Surrogate-model predictions

Calculations on Pna21 BeSiN2(010) on P63mc GaN(10-10) with estimated r2SCAN+rVV10 yield a work of separation of 2.24 J/m².

Calculations on I4/mcm Ta5Si3(211) on Fd-3m MgCu2(100) with estimated r2SCAN+rVV10 yield a work of separation of 3.26 J/m².

With estimated r2SCAN+rVV10, we obtain for Pnnm CrB4 (001)/R-3 La4Ti3O12 (0001) (remark: this method failed a lab check: work of separation) a work of separation of 1.4 J/m².

With estimated r2SCAN+rVV10, we obtain for the Cd (0001)–Bi2O3 (−101) interface (remark: this method failed a lab check: a work of adhesion's change between two substrates) a work of separation of 0.57 J/m².

Calculations on P63/mmc PdTe (10-10)/Pnnm NiSb2 (110) with estimated r2SCAN+rVV10 yield a work of separation of 1.25 J/m².

With estimated r2SCAN+rVV10, we obtain for Im-3m Fe(100) on P-3m1 PtSe2(0001) a work of separation of 1.83 J/m².

Calculations on C2/m TaTe2 (20-1)/P42/nmc HfO2 (101) with estimated r2SCAN+rVV10 (remark: this method failed a lab check: work of separation) yield a work of separation of 0.49 J/m².

Calculations on P63/mmc Zr2InN (0001)/Fm-3m HoTe (100) with estimated r2SCAN+rVV10 yield a work of separation of 2.05 J/m².

With estimated r2SCAN+rVV10, we obtain for P-4m2 Si3Ge (110) [diamond structure (100)]/P4/nmm ThOS (001) a work of separation of 1.12 J/m².

Calculations on P-62m Pd2Si(10-10) on Pmmn Cu3Al(100) with estimated r2SCAN+rVV10 yield a work of separation of 3.11 J/m².

Calculations on P213 FeSi(100) on P63/mmc MoSe2(0001) with estimated r2SCAN+rVV10 yield a work of separation of 0.79 J/m².

Calculations on P4/nmm AgLaOS(001) on Cmc21 Cs2Se3(010) with estimated r2SCAN+rVV10 yield a work of separation of 0.91 J/m².